These calculated values have been blurred a little, so none is exact

When an O–F defect pair (O_N–F_N) in α-gallium mononitride is calculated with approximate HSE06, the binding energy for F_N²⁺ + O_N⁺ → (F_N-O_N)³⁺ (> 0 is attractive) is -0.72 eV.

When Cl incorporated on the C sublattice (Cl_C) in 4H-carborundum [P6_3mc] is calculated with approximate HSE06, the transition level ε(0/+) measured from the VBM is 2.58 eV.